Estimates from a network trained on simulations for known or invented materials (not calculations)

crystal, space group, system, functional, remark, result
tetragonal MgLa2CoSe5, "I4/mcm, no. 140", 300 K, ML-r2SCAN+rVV10, -, k_L (no isotope scattering) 1.4 W/(m K)
monolayer PtS2 on a TaC(100) electrode, -, -, ML-r2SCAN+rVV10 with HSE06 band edges, this method failed a lab check, electron injection barrier 0.7 eV
orthorhombic Sc8CoSn2, "Immm, no. 71", -, ML-DFT (r2SCAN), -, Drude plasma frequency 1.9 eV
trigonal Si2NbAsC2O, "P-3m1, no. 164", -, ML-DFT (r2SCAN), -, K_0 75 GPa
a-Ba2In2O5 on an InGaAs2 substrate, -, -, ML-r2SCAN with hybrid band edges, a learned potential made the glass; this method failed a lab check, ΔE_c (Ba2In2O5 relative to InGaAs2) 0.9 eV
hexagonal YNi3In2, "P6/mmm, no. 191", -, ML-DFT (r2SCAN), -, electrical resistivity at 300 K 18 μΩ cm
"junction between Ag0.5K0.5TaO3 and BiSc0.75Al0.25O3, pseudomorphic on AgNbO3(001)", -, -, an ML model of a dielectric-dependent hybrid + SOC, this method failed a lab check, ΔE_c (BiAl0.25Sc0.75O3 relative to K0.5Ag0.5TaO3) 0.6 eV
Sn(100) on Sb2O3(100) (valentinite structure), -, -, ML-r2SCAN+rVV10, this method failed a lab check, reversible work per unit area to separate the interface into two free surfaces 0.2 J/m²
AlGaN2(0001) contacted by TiPdGe, -, -, ML-r2SCAN with HSE06 band edges, this method failed a lab check, electron injection barrier 1.2 eV
"(Ba,Zr)O_x-inserted amorphous SiO2/HfO2 (inserted cations: 50% Ba, 50% Zr)", -, -, ML-DFT (r2SCAN), a learned potential made the glass; this method failed a lab check; the HfO2 is largely crystalline, ΔV_T -0.86 V
I-42m Cu2HgSiTe4(110) on F-43m AlSb(110), -, -, ML-r2SCAN+rVV10 with HSE06 band edges, -, ΔE_v (Cu2HgSiTe4 relative to AlSb) 0.0 eV
monoclinic CuSb3(AsO4)4, "Pm, no. 6", -, ML-hybrid DFT (HSE06), -, predicted bandgap energy 1.1 eV
"I4/mmm Rb2HgO2(001)/P63/mmc GaS(0001), fit 2", -, -, ML-r2SCAN+rVV10 with HSE06 band edges, -, ΔE_v (Rb2HgO2 relative to GaS) 1.4 eV
HfRh on c-BN(001), -, -, ML-r2SCAN with HSE06 band edges, this method failed a lab check, electron injection barrier 3.2 eV
ZnN2, P41212, "(001) surface, from the bulk band edges", ML-DFT (r2SCAN), -, VBM depth below vacuum 5.6 eV
"largely disordered W3La deposited on a-HfO2, interfacial oxygen 4.5 nm⁻²", -, -, ML-DFT (r2SCAN), a learned potential made the glass, ideal work of separation with unrelaxed surfaces 3.2 J/m²
tetragonal dirubidium pentafluoroaluminate, "P4/mmm, no. 123", -, ML-DFT (r2SCAN), without LO-TO splitting, highest optical phonon frequency at Γ 655 1/cm
cubic ordered AlAs0.875P0.125, "F-43m, no. 216", -, ML-r2SCAN+rVV10, -, hole effective mass m_p* 0.6 m0
rhombohedral NdAs3(BO3)4, "R32, no. 155", 300 K, ML-r2SCAN+U, -, k_L (no isotope scattering) 1.6 W/(m K)
"Fm-3m ScAs(100) on P41212 SiO2(001), fit 2", -, -, ML-r2SCAN+rVV10, this method failed a lab check, work per unit area to separate the interface into two free surfaces 1.5 J/m²
rhombohedral elemental antimony, "R-3m, no. 166", silicon dissolved at low concentration, ML-r2SCAN+rVV10, -, E_sol relative to the pure solute element 0.7 eV
cubic Pb6ZrTe8, "Fm-3m, no. 225", -, ML-r2SCAN+rVV10, -, low-frequency dielectric constant 131
hexagonal YGa3, "P63/mmc, no. 194", (10-12) face, ML-DFT (r2SCAN), -, WF 3.9 eV
monolayer GaS on a Co(0001) electrode, -, -, ML-r2SCAN+rVV10, -, work of separation without relaxation 0.9 J/m²
monoclinic LaTiNbTl6O9, "Cm, no. 8", -, ML-DFT (r2SCAN), -, K_0 29 GPa
monoclinic C5Ga8SeN2Y4, "C2/c, no. 15", -, ML-HSE06+D3, -, ΔE_f -0.6 eV atom⁻¹
amorphous La68As32 oxynitride with 24% N, -, -, ML-DFT (r2SCAN), a learned potential made the glass, formation energy per atom -2.6 eV atom⁻¹
orthorhombic RaLuGeO3N, "Pnma, no. 62", -, ML-DFT (r2SCAN), -, ΔE_f -2.4 eV atom⁻¹
Sm2Ti2O5S2, I4/mmm, "Mg on Sm's site, in the growth that favours it most", ML-r2SCAN with HSE06 band edges, further charges may be stable, defect formation energy E^f for a mid-gap Fermi level 1.3 eV
Pnma PtSi(100) on P-31m BaSb2O6(11-20), -, -, ML-r2SCAN+rVV10, this method failed a lab check, work per unit area to separate the interface into two free surfaces 2.3 J/m²
tetragonal Zn2Co3IrS8, "P-4m2, no. 115", 300 K, ML-DFT (r2SCAN), -, k_L (no isotope scattering) 23 W/(m K)
WRu, Pmma, "Ru and W on each other's sites, charge: 0", ML-DFT (r2SCAN), -, site-exchange energy for two neighboring atoms 0.0 eV